Estimates only: a machine-learned model predicted what each named method would give, and no value below is a calculation or measurement. Some random noise has been added.

Density functional theory with ML-predicted HSE06 puts the binding energy (neutral pair relative to its separate neutral parts, positive if bound) for a defect pair in ZnO (P63mc) with one Au atom in place of a host Zn atom next to the Sb_Zn substitutional defect at 3.1 eV.
For the 1NN complex of Se substituting for O with a single Br atom replacing O in β-Ga2O3, the binding energy (cost of moving the two defects far apart, all species neutral) at the ML-predicted HSE06 level of theory is about -0.9 eV.
Estimated pair stabilization energy (energy saved by combining two neutral defects into a neutral complex) for the Ti-on-W substitution immediately neighbouring a single Co atom replacing W in monolayer WS2 (ML-predicted HSE06): 1.0 eV.
The ML-predicted HSE06 functional places the binding energy (separated minus paired, all defects neutral) for one Ta atom in place of a host Ga atom and Co substituting for Ga side by side in GaSb at about 0.8 eV.
Note on C at a site normally held by N and a single Ru interstitial on neighbouring sites in GaN (P63mc): pairing energy (isolated neutral defects minus neutral pair, positive if bound) with ML-predicted HSE06 is about 3.6 eV.
ML-predicted HSE06 | the first-neighbour pair formed by Au on the La sublattice and the V_La defect in La2O3 | binding energy (separated minus paired, all defects neutral) | about -0.2 eV
The table lists the ML-predicted HSE06 pair binding energy (energy of the isolated neutral defects minus that of the neutral pair) for the Zr_i defect in the first coordination shell of an interstitial Zr atom in β-Si3N4 as 0.9 eV.
Our ML-predicted HSE06 estimate of the binding energy (drop in energy from two distant neutral defects to one neutral pair) for Sc at an interstitial site adjacent to Be occupying one Mg site in MgO is about 4.8 eV.
For the nearest-neighbour pair of Hf on the Ti sublattice and one Li atom in place of a host Ti atom in rutile TiO2, the ML-predicted HSE06 pair binding strength (energy by which the neutral pair lies below its separate neutral constituents) is 0.01 eV.
The ML-predicted HSE06 value of the pair binding energy (energy of the isolated neutral defects minus that of the neutral pair) for vanadium occupying one Ti site with Cl at an interstitial site as its nearest neighbour in SrTiO3 is 3.06 eV.
